Estimates from a network trained on simulations for possibly hypothetical materials (not calculations).

crystal	symmetry	case	theory	median τph (heat carriers) [ps]
Sr3CdO4	R-3c	at 300 K	ML-DFT-r2SCAN	8.5